Si0.1875Ge0.8125/In0.3125Ga0.6875P0.9375Sb0.0625 on Si(110) was studied in ML-HSE06 + SOC (remark: this method failed a lab check), where its band offset CBM(In0.3125Ga0.6875P0.9375Sb0.0625) − CBM(Si0.1875Ge0.8125) equals 0.18 eV.

Within ML-HSE06 + SOC, the In0.125Al0.875As0.5P0.5/Ga0.8125Al0.1875P heterojunction on a (001) InP substrate (remark: this method failed a lab check) is found to have a band offset CBM(Al0.1875Ga0.8125P) − CBM(In0.125Al0.875As0.5P0.5) of -0.11 eV.

Within ML-HSE06 + SOC, the Ge/AlP0.5As0.5 heterojunction on a (001) Zn0.75Cd0.25Se substrate (remark: this method failed a lab check) is found to have a band offset CBM(AlAs0.5P0.5) − CBM(Ge) of -0.08 eV.

Within ML-HSE06 + SOC, the Al0.0625Ga0.9375As0.625P0.375/Ga0.3125In0.6875P heterojunction on a (001) GaAs substrate (remark: this method failed a lab check) is found to have a band offset CBM(In0.6875Ga0.3125P) − CBM(Al0.0625Ga0.9375As0.625P0.375) of -0.25 eV.

the CdS/InP0.875As0.125 heterojunction on a (001) InAs0.6875P0.3125 substrate was studied in ML-HSE06 + SOC (remark: this method failed a lab check), where its band offset CBM(InAs0.125P0.875) − CBM(CdS) equals 0.04 eV.

In0.875Ga0.125As/In0.8125Al0.1875P on In0.5Al0.5As(001) was studied in ML-HSE06 + SOC (remark: this method failed a lab check), where its band offset CBM(In0.8125Al0.1875P) − CBM(In0.875Ga0.125As) equals 0.72 eV.

Within ML-HSE06 + SOC, the Ge/Al0.3125Ga0.6875As0.8125P0.1875 heterojunction on a (110) GaAs substrate (remark: this method failed a lab check) is found to have a band offset CBM(Al0.3125Ga0.6875As0.8125P0.1875) − CBM(Ge) of 0.28 eV.

Within ML-HSE06 + SOC, the Al0.8125In0.1875N/Ga0.6875Al0.3125N heterojunction on a (0001) Al0.75Ga0.25N substrate (remark: this method failed a lab check) is found to have a band offset CBM(Al0.3125Ga0.6875N) − CBM(In0.1875Al0.8125N) of 0.12 eV.

In0.5Ga0.5As/AlP on In0.25Ga0.75As(001) was studied in ML-HSE06 + SOC (remark: this method failed a lab check), where its band offset CBM(AlP) − CBM(In0.5Ga0.5As) equals 0.11 eV.

Within ML-HSE06 + SOC, In0.6875Ga0.3125As/In0.4375Al0.5625As0.25Sb0.75 on InP(001) (remark: this method failed a lab check) is found to have a band offset CBM(In0.4375Al0.5625As0.25Sb0.75) − CBM(In0.6875Ga0.3125As) of 1.00 eV.

Within ML-HSE06 + SOC, the Al0.8125In0.1875Sb/GaSb0.9375As0.0625 heterojunction on a (001) InP substrate (remark: this method failed a lab check) is found to have a band offset CBM(GaAs0.0625Sb0.9375) − CBM(In0.1875Al0.8125Sb) of 0.03 eV.

the CdSe/Mg0.5Zn0.5Te heterojunction on a (001) InP substrate was studied in ML-HSE06 + SOC (remark: this method failed a lab check), where its band offset CBM(Zn0.5Mg0.5Te) − CBM(CdSe) equals 1.51 eV.

Hg0.5Zn0.5S0.4375Te0.5625/InAs0.5625P0.4375 on InAs(110) was studied in ML-HSE06 + SOC (remark: this method failed a lab check), where its band offset CBM(InAs0.5625P0.4375) − CBM(Hg0.5Zn0.5S0.4375Te0.5625) equals -0.11 eV.

the GaSb0.9375As0.0625/Al0.1875In0.8125P heterojunction on a (001) InP substrate was studied in ML-HSE06 + SOC (remark: this method failed a lab check), where its band offset CBM(In0.8125Al0.1875P) − CBM(GaAs0.0625Sb0.9375) equals -0.26 eV.

the GaSb/Zn0.625Hg0.375Se heterojunction on a (001) InP substrate was studied in ML-HSE06 + SOC (remark: this method failed a lab check), where its band offset CBM(Hg0.375Zn0.625Se) − CBM(GaSb) equals -0.90 eV.

Within ML-HSE06 + SOC, the AlP0.6875As0.3125/GaP heterojunction on a (001) GaAs substrate (remark: this method failed a lab check) is found to have a band offset CBM(GaP) − CBM(AlAs0.3125P0.6875) of 0.22 eV.

Within ML-HSE06 + SOC, the Al0.5Ga0.5As0.25Sb0.75/Ga0.3125In0.6875As heterojunction on a (001) AlSb substrate (remark: this method failed a lab check) is found to have a band offset CBM(In0.6875Ga0.3125As) − CBM(Al0.5Ga0.5As0.25Sb0.75) of -1.08 eV.

In0.875Al0.125As/In0.875Al0.0625Ga0.0625P on GaSb(001) was studied in ML-HSE06 + SOC (remark: this method failed a lab check), where its band offset CBM(In0.875Al0.0625Ga0.0625P) − CBM(In0.875Al0.125As) equals 0.37 eV.

the Al0.25In0.75Sb/AlSb0.875As0.125 heterojunction on a (001) AlSb substrate was studied in ML-HSE06 + SOC (remark: this method failed a lab check), where its band offset CBM(AlAs0.125Sb0.875) − CBM(In0.75Al0.25Sb) equals 0.30 eV.

Within ML-HSE06 + SOC, the Mg0.8125Zn0.1875S/GaP0.4375As0.5625 heterojunction on a (001) ZnSe substrate (remark: this method failed a lab check) is found to have a band offset CBM(GaAs0.5625P0.4375) − CBM(Zn0.1875Mg0.8125S) of -0.19 eV.

GaP/GaAs0.75Sb0.25 on In0.81Al0.19As(001) was studied in ML-HSE06 + SOC (remark: this method failed a lab check), where its band offset CBM(GaAs0.75Sb0.25) − CBM(GaP) equals -0.04 eV.

the GaSb/In0.8125Al0.1875As0.9375Sb0.0625 heterojunction on a (001) GaSb substrate was studied in ML-HSE06 + SOC (remark: this method failed a lab check), where its band offset CBM(In0.8125Al0.1875As0.9375Sb0.0625) − CBM(GaSb) equals -0.67 eV.

In0.5625Al0.4375As0.9375Sb0.0625/AlAs0.4375Sb0.5625 on In0.625Al0.375As(001) was studied in ML-HSE06 + SOC (remark: this method failed a lab check), where its band offset CBM(AlAs0.4375Sb0.5625) − CBM(In0.5625Al0.4375As0.9375Sb0.0625) equals 0.56 eV.

the AlSb0.875As0.125/In0.6875Ga0.3125As0.75Sb0.25 heterojunction on a (001) InP substrate was studied in ML-HSE06 + SOC (remark: this method failed a lab check), where its band offset CBM(In0.6875Ga0.3125As0.75Sb0.25) − CBM(AlAs0.125Sb0.875) equals -0.91 eV.

InAs0.9375P0.0625/In0.3125Al0.6875As0.875P0.125 on GaAs(001) was studied in ML-HSE06 + SOC (remark: this method failed a lab check), where its band offset CBM(In0.3125Al0.6875As0.875P0.125) − CBM(InAs0.9375P0.0625) equals 0.84 eV.

Within ML-HSE06 + SOC, the In0.0625Ga0.9375As0.6875Sb0.3125/In0.5625Al0.125Ga0.3125As heterojunction on a (110) InP substrate (remark: this method failed a lab check) is found to have a band offset CBM(In0.5625Al0.125Ga0.3125As) − CBM(In0.0625Ga0.9375As0.6875Sb0.3125) of -0.13 eV.

the Ga0.3125In0.6875As/GaP0.6875As0.3125 heterojunction on a (110) In0.5Al0.5P substrate was studied in ML-HSE06 + SOC (remark: this method failed a lab check), where its band offset CBM(GaAs0.3125P0.6875) − CBM(In0.6875Ga0.3125As) equals 0.56 eV.

Within ML-HSE06 + SOC, GaSb/Zn0.3125Mg0.6875Se on GaSb(001) (remark: this method failed a lab check) is found to have a band offset CBM(Zn0.3125Mg0.6875Se) − CBM(GaSb) of 0.11 eV.

CdS0.3125Se0.6875/Hg0.0625Cd0.9375Se on GaSb(001) was studied in ML-HSE06 + SOC (remark: this method failed a lab check), where its band offset CBM(Hg0.0625Cd0.9375Se) − CBM(CdS0.3125Se0.6875) equals -0.12 eV.

Within ML-HSE06 + SOC, the In0.3125Al0.6875As0.6875Sb0.3125/GaP0.3125As0.6875 heterojunction on a (110) InP substrate (remark: this method failed a lab check) is found to have a band offset CBM(GaAs0.6875P0.3125) − CBM(In0.3125Al0.6875As0.6875Sb0.3125) of -0.68 eV.

Within ML-HSE06 + SOC, InP/In0.5Al0.125Ga0.375As on InP(001) (remark: this method failed a lab check) is found to have a band offset CBM(In0.5Al0.125Ga0.375As) − CBM(InP) of -0.18 eV.

the Mg0.5Cd0.5Te/CdTe heterojunction on a (001) Cd0.125Mg0.875Te substrate was studied in ML-HSE06 + SOC (remark: this method failed a lab check), where its band offset CBM(CdTe) − CBM(Cd0.5Mg0.5Te) equals -0.47 eV.